Note: every value here is a machine-learned estimate of the named method's result; none was calculated or measured. Some random noise has been added.

Property: association energy for neutral defects (energy released on pairing); system: La on Ge's site next to interstitial Na in diamond-cubic Ge (Fd-3m); ML-predicted HSE06 value: 1.7 eV.
Within ML-predicted r2SCAN, the minimum segregation energy (interface minus semiconductor interior, at the most favourable site) for sulfur at an interstitial site at the interface of titanium digermanide on silicon(111) (remark: an idealized interface) comes to -3.2 eV.
Within ML-predicted HSE06, the binding energy (positive if they attract) (between neutral defects) for a Zr interstitial defect neighboring Pd on the In site in zinc-blende indium phosphide (F-43m) comes to 2.14 eV.
The ML-predicted HSE06 result for the pair binding energy (neutral defects, positive means attraction) of N on O's site next to Sb on O's site in ZrSiO4 (I41/amd) is 1.46 eV.
